Approximate values from a learned model

Calculations on the Zr₂Si/β-Ga₂O₃(100) metal-semiconductor junction with ML-DFT-r2SCAN yield an areal energy density of the interface of -2.93 J m-2. Calculations on PtSn4 on AlGaAs2(001) with ML-DFT-r2SCAN yield an areal energy density of the interface of 0.71 J m-2. Calculations on RhAs on 4H-SiC(000-1) with ML-DFT-r2SCAN yield an areal energy density of the interface of 1.03 J m-2. Calculations on the LaCu₂/3C-SiC(110) metal-semiconductor junction with ML-DFT-r2SCAN yield an areal energy density of the interface of 1.57 J m-2. With ML-DFT-r2SCAN, we obtain for the V₃Si/4H-SiC(0001) metal-semiconductor junction an areal energy density of the interface of 2.05 J m-2. With ML-DFT-r2SCAN, we obtain for the Pt₃Ga/InP(100) metal-semiconductor junction an areal energy density of the interface of 0.20 J m-2. Calculations on the RhPb/AlP(001) metal-semiconductor junction with ML-DFT-r2SCAN yield an areal energy density of the interface of 0.62 J m-2. With ML-DFT-r2SCAN, we obtain for the Zr₃Si₂/AlN(0001) metal-semiconductor junction an areal energy density of the interface of 2.12 J m-2. Calculations on the RuAl/c-BN(110) metal-semiconductor junction with ML-DFT-r2SCAN yield an areal energy density of the interface of 3.82 J m-2. Calculations on the LaPd₅/β-Ga₂O₃(100) metal-semiconductor junction with ML-DFT-r2SCAN yield an areal energy density of the interface of -0.43 J m-2. Calculations on the ScH₂/ZnS(110) metal-semiconductor junction with ML-DFT-r2SCAN yield an areal energy density of the interface of -0.48 J m-2. With ML-DFT-r2SCAN, we obtain for the Sr₅Ge₃/SiGe(100) metal-semiconductor junction an areal energy density of the interface of 0.09 J m-2. With ML-DFT-r2SCAN, we obtain for the ZrGe/AlN(0001) metal-semiconductor junction an areal energy density of the interface of 2.16 J m-2. Calculations on the Ni₃Sn₄/AlN(10-10) metal-semiconductor junction with ML-DFT-r2SCAN yield an areal energy density of the interface of 2.21 J m-2. With ML-DFT-r2SCAN, we obtain for the TiC/InGaP₂(001) metal-semiconductor junction an areal energy density of the interface of 0.45 J m-2. Calculations on the YNi/c-BN(001) metal-semiconductor junction with ML-DFT-r2SCAN yield an areal energy density of the interface of 2.62 J m-2.